Estimated by a model fitted to DFT

[ML-estimated HSE06] monoclinic HfO2, complex of Si on the O sublattice and a single Ca atom replacing Hf at nearest-neighbour separation (remark: shallow levels aren't counted): energy of the 0/-2 transition above the valence band top = 3.53 eV